According to ML-HSE06, As on Ge's site in GeSi [F-43m] (remark: further charges may be stable) has a transition level above valence band (+1/0) of 1.08 eV.
At the ML-r²SCAN+rVV10 level, the (311) surface of CdCr2S4 [Fd-3m] (from the bulk band edges) shows an ionization potential of 5.96 eV.